Estimated by a model fitted to DFT

| compound | symmetry | case | functional | remark | result |
|---|---|---|---|---|---|
| 4H-SiC | - | first-neighbour pair formed by Pt on the Si sublattice and a single Cu interstitial | ML-HSE06 | - | binding energy when E_F lies at mid-gap 1.22 eV |
| bixbyite In2O3 | Ia-3 | Be on In's site next to Ge on In's site | ML-estimated HSE06 | - | complex binding energy, Be_In(0) + Ge_In(+1) → Be_In–Ge_In(+1) 0.25 eV |
| wurtzite ZnO | - | lutetium atom occupying a zinc site next to interstitial hydrogen | ML-estimated HSE06 | - | complex binding energy, Lu_Zn(+1) + H_i(+1) + 2 e⁻ → Lu_Zn–H_i(0) -0.27 eV |
| α-quartz SiO2 | - | Hf on Si's site next to interstitial C | ML-estimated HSE06 | - | fixed-charge binding energy for Hf_Si(0) + C_i(0) → Hf_Si–C_i(0) 0.7 eV |
| tetragonal SrTiO3 | I4/mcm | 1NN complex of Sc substituting for Ti with a single As atom replacing Sr | surrogate HSE06 | shallow levels aren't counted | transition level above valence band (0/-2) 2.82 eV |
| α-Al2O3 | - | oxygen interstitial beside carbon substituting for oxygen | ML-estimated HSE06 | shallow levels aren't counted | location of ε(+2/+1) above the valence band edge 3.01 eV |
| zircon, ZrSiO4 | - | As_i [+5] | estimated r2SCAN | - | kinetic barrier to long-range diffusion 1.37 eV |
| β-Ga2O3 | - | F on the O site next to Sr at a Ga site | estimated HSE06 | - | binding energy of the 0 complex 0.94 eV |
| 2H-MoS2 | P63/mmc | S monovacancy and interstitial Mn side by side | ML-predicted HSE06 | - | binding energy (Fermi level at the valence band's top) 1.6 eV |
| Hf0.5Zr0.5O2 in hafnia's polar orthorhombic form, with Hf and Zr in alternate (001) planes | - | one Sr atom in place of a host Hf atom in the first coordination shell of C occupying one Hf site | estimated HSE06 | - | E_B (neutral) 1.98 eV |
| zinc-blende GaAs | - | Ga_As-Y_Ga complex | ML-estimated HSE06 | - | energy released by the reaction Ga_As(-2) + Y_Ga(0) → Ga_As–Y_Ga(-2) -0.03 eV |
| polar orthorhombic HfO2 | - | W-on-Hf substitution and the Zr_Hf substitutional defect side by side | ML-predicted HSE06 | - | binding energy of the -3 complex 0.14 eV |